# Machine-learning estimates for real and hypothetical materials

formula	symmetry	method	result
Bi₂Hg₂AgLiSe₆	No. 8	ML-r2SCAN+rVV10	elastic constant C44 14.2 GPa
barium silver sulfide BaAg₅S₄	No. 2	ML-r2SCAN+rVV10	root-mean-square Fermi velocity 2.40 ×10⁵ m/s